Approximate values: calculated results with some random noise added.

The binding energy (positive if they attract) (C_O(-2) + v_O(+2) → C_O–v_O(0)) for C on O's site next to a vacancy of O in monoclinic HfO2 (P21/c), according to approximate r2SCAN meta-GGA, is about 1.8 eV.
Here the electron barrier from the first layer into the second for GaAs0.875Sb0.125/In0.5Al0.5As on InP(001) is given by approximate HSE06 + SOC as 0.21 eV.
The binding energy (positive if they attract) (Fermi level at the valence band's top) obtained with approximate HSE06 hybrid DFT for the C–Li complex (C(Ge)–Li(i)) in diamond-cubic Ge is -0.52 eV.
For the segregation energy (from the interior of Si) for the Si-on-Si0.75Ge0.25(001) heterojunction with S incorporated on an interfacial Ge or Si lattice site (1.66×10¹⁴ per cm²) (remark: the alloy is an ordered stand-in), the approximate r2SCAN meta-GGA value is about -0.04 eV.
Using approximate r2SCAN meta-GGA, we find that the binding energy (positive if they attract) (F_S(0) + v_Mo(-2) → F_S–v_Mo(-2)) for the F–vacancy complex (F(S)–v(Mo)) in 2H-MoS2 (P63/mmc, #194) is 1.9 eV.
The approximate HSE06 hybrid DFT transition level below conduction band (+1/0) for a Ca dopant on a Ga site (Ca(Ga)) in β-Ga2O3 (C2/m, #12) is about 3.94 eV.
The approximate r2SCAN meta-GGA functional places the migration barrier (in all three dimensions) for Na migration by the interstitial mechanism in ZnS (F-43m, zinc-blende, charge +1) at 0.99 eV.
